Machine-learning estimates, not calculations

ML-r2SCAN+rVV10 run on Al4C3(0001) covered by CoAl2O4(111) finished: work of separation = 0.8 J/m²
ML-r2SCAN+rVV10 run on HfB2(11-20) covered by Al(111) finished: work of separation = 3.4 J/m²
ML-r2SCAN+rVV10 run on Tm(10-10) covered by Ni3S2(10-11) finished: work of separation = 3.4 J/m²
ML-r2SCAN+rVV10 run on CaI2(0001) covered by Ba3P4(010) finished: work of separation = 0.2 J/m²
ML-r2SCAN+rVV10 run on Ag2GeS3(100) covered by RuO2(100) (remark: this method failed a lab check: work of separation) finished: work of separation = 0.5 J/m²
ML-r2SCAN+rVV10 run on InOF(100) covered by Ni(111) (remark: this method failed a lab check: work of separation) finished: work of separation = 1.6 J/m²
ML-r2SCAN+rVV10 run on bcc W(110) covered by SrMg(100) finished: work of separation = 2.5 J/m²
ML-r2SCAN+rVV10 run on CoGa(111) covered by WB2(0001) finished: work of separation = 5 J/m²